{"compound": "Rh2IrO6", "space_group": "P42/mnm", "method": "ML-r2SCAN", "plasma energy ħω_p [eV]": 2.3}
{"compound": "Sc5SnSb3Te", "space_group": "C2221", "method": "ML-r2SCAN+rVV10", "B_0 [GPa]": 72}
{"compound": "BaCu₂GeS₄", "space_group": "No. 152", "system": "Y_{Cu} center", "method": "ML-r2SCAN with HSE06 band edges", "remark": "further charges may be stable", "(0/+) thermodynamic transition level above the valence band edge [eV]": 1.4}
{"compound": "AgIr7N16", "space_group": "P1", "method": "ML-r2SCAN", "B_0 [GPa]": 306}
{"compound": "CsSnBr₃ (cesium tin bromide)", "space_group": "No. 221", "method": "ML-HSE06", "electronic contribution to the dielectric constant": 6.2}
{"compound": "Ti₃Ga₂SbPt₅Rh", "space_group": "No. 123", "method": "ML-r2SCAN", "plasma energy ħω_p [eV]": 3.6}
{"compound": "Sr6LaRh(BO3)6", "space_group": "R-3", "method": "ML-r2SCAN", "total (electronic + ionic) dielectric constant": 11}
{"compound": "Nb₄VS₄", "space_group": "No. 12", "system": "neutral Va_{V} center, vanadium-rich environment", "method": "ML-r2SCAN", "energy of formation [eV]": 0.9}
{"compound": "Heusler AlZrNi₂(310) surface", "method": "ML-r2SCAN", "specific surface energy [J m⁻²]": 2.1}
{"compound": "Ag8Ga8TeSe7S8", "space_group": "P1", "system": "(100) surface", "method": "ML-r2SCAN", "specific surface energy [J m⁻²]": 0.4}
{"compound": "ordered SiTe₀.₅S₁.₅", "space_group": "No. 5", "method": "ML-HSE06", "estimated band-gap energy [eV]": 2.9}
{"compound": "CsErMgSe₃", "space_group": "No. 63", "method": "ML-r2SCAN+rVV10", "shear elastic modulus [GPa]": 18}